Estimates for ideal, clean interfaces

formula & theory & interface separation energy [J/m2] \\
\hline
tetragonal AlGaAs2(100) [zincblende (110)]/orthorhombic RbO(001) & ML-predicted r2SCAN+rVV10 & 0.4 \\